Surrogate-model predictions

## tetragonal Y2BiO2(001) on top of hexagonal Tm(10-10)
ML-r²SCAN+rVV10 results
separation work: 2.6 J m⁻²

## LiCl(110)–Zn(0001) interface
ML-r²SCAN+rVV10 results
remark: this method failed a lab check: a work of adhesion's change between two substrates
ideal work of separation (W_sep): 0.3 J m⁻²